Estimates for ideal, clean interfaces

Pm-3m TiRe(111) on P6/mmm LaZn5(10-10); estimated r2SCAN+rVV10; W_sep: 3.9 J m-2